These calculated values have been blurred a little, so none is exact.

According to approximate PBE0, the (-1/+1) defect level above the top of the valence band for F on O's site next to La on Al's site in α-Al2O3 (R-3c) equals 7.85 eV.
Within the approximate HSE06 hybrid DFT approximation, the (0/+1) defect level above the top of the valence band for a pair made of a Te-for-As substitution and a Ga-on-As antisite defect in zinc-blende GaAs takes the value -0.1 eV.
The predicted (-2/-1) defect level above the top of the valence band for a pair made of a N-for-O substitution and an In-for-Sn substitution in rutile SnO₂ (P4₂/mnm) (remark: at or just beyond a band edge in HSE06), using approximate HSE06 hybrid DFT, is about 2.57 eV.
With approximate HSE06 hybrid DFT, the (-2/0) defect level above the top of the valence band for P on Si's site next to Y on Zr's site in ZrSiO4 (I41/amd) is about 5.79 eV.
Based on approximate PBE0, the (+3/+5) defect level above the top of the valence band for N on O's site next to Ta on Hf's site in monoclinic HfO2 (P21/c) (remark: the host may rearrange around N_O–Ta_Hf(+5)) is estimated at about 1.29 eV.
We report the approximate r2SCAN meta-GGA (0/+1) defect level above the top of the valence band for a pair made of a Hf-for-Ga substitution and a Ca-for-Ga substitution in beta-Ga₂O₃ as about 0.2 eV.
The predicted (-2/0) defect level above the top of the valence band for a pair made of a Si-for-Y substitution and a Ca-for-Y substitution in cubic Y₂O₃ (Ia3̄), using approximate PBE0, is 5.19 eV.
Approximate HSE06 hybrid DFT | B on N's site in h-BN (P63/mmc) | (-1/0) defect level above the top of the valence band | 2.8 eV
Within the approximate HSE06 hybrid DFT approximation, the (+2/+3) defect level above the top of the valence band for a pair made of a vanadium-for-Si substitution and a S-for-C substitution in 4H-SiC (P6₃mc) takes the value -0.2 eV.
The approximate HSE06 hybrid DFT prediction for the (-3/-2) defect level above the top of the valence band of a pair made of a Ti-for-Hf substitution and a Ca-for-Hf substitution in baddeleyite-type HfO₂ is 4.2 eV.
Approximate r2SCAN meta-GGA puts the (0/+1) defect level above the top of the valence band for a La-for-Hf substitution in hafnon (HfSiO₄) at 0.0 eV.
Result for F on O's site next to Mg on Sc's site in cubic Sc2O3 (Ia-3), approximate r2SCAN meta-GGA level, (0/+1) defect level above the top of the valence band: about 0.21 eV.
[approximate HSE06 hybrid DFT] The (+1/+2) defect level above the top of the valence band for a pair made of an Y-for-Ti substitution and an Y-for-Ti substitution in anatase (TiO₂) (remark: the host may rearrange around Y_Ti–Y_Ti(+2); the host may rearrange around Y_Ti–Y_Ti(+1)) is 0.7 eV.
Using approximate HSE06 hybrid DFT, we find that the (0/+2) defect level above the top of the valence band for Ca on Zr's site next to a vacancy of O in monoclinic ZrO2 (P21/c) (remark: the host may rearrange around Ca_Zr–v_O(+2); a lower state of Ca_Zr–v_O(+2) may be missing) is 1.1 eV.
Note on Li on Zn's site next to W on In's site in InGaZnO4 (P2/m, an ordered alloy): (0/+1) defect level above the top of the valence band with approximate PBE0 is about 3.26 eV.
Result for a pair made of a W-for-Hf substitution and a Mg-for-Hf substitution in ordered Hf₀.₅Zr₀.₅O₂ (Pc, compositionally ordered alloy) (remark: some electrons of Mg_Hf–W_Hf(-5) may be the host's own; Mg_Hf–W_Hf(-5) may not be converged), approximate HSE06 hybrid DFT level, (-5/-3) defect level above the top of the valence band: 5.0 eV.
In the approximate HSE06 hybrid DFT description of a zirconium–oxygen divacancy in ordered Hf₀.₅Zr₀.₅O₂ (Pc, compositionally ordered alloy) (remark: v_O–v_Zr(-6) may not be converged), the (-6/-4) defect level above the top of the valence band is 4.95 eV.
Within the approximate PBE0 approximation, the (0/+1) defect level above the top of the valence band for a pair made of a Hf-for-Al substitution and a Be-for-Al substitution in wurtzite AlN takes the value about -0.25 eV.
